1. hexagonal SmRbO2 (space group P6_3/mmc, No. 194): ML-r2SCAN, averaged at 300 K, over all directions mean hole mass 3.07 mₑ